# Surrogate-model predictions for materials that may not exist (not simulated directly)

compound  symmetry  case  method  result
NNb2C4  Immm  -  ML-r2SCAN  elastic stiffness constant C11 463 GPa
Cs3AlTi2O7  C2/c  -  ML-r2SCAN  ω_LO,max 943 1/cm
LiYTe2  R-3m  -  ML-r2SCAN  energy distance from the lowest conduction band to the next 2.14 eV
Bi4FeO9  P2/c  -  ML-r2SCAN  electron polaron mass 1.72 m0
ZnIr5  P-62m  -  ML-r2SCAN  d ln M/d ln V 6.48
CdTiCl6  R-3  -  ML-r²SCAN+rVV10  m_e* (∥ ab) 4.9 m0
Pb2SrCrO6  P-1  -  ML-r2SCAN  r2SCAN band gap without spin-orbit coupling 2.16 eV
holmium hydride oxide  P-6m2  (10-12) surface plane  ML-r2SCAN  isotropic surface stress f (tensile positive) 0.78 N/m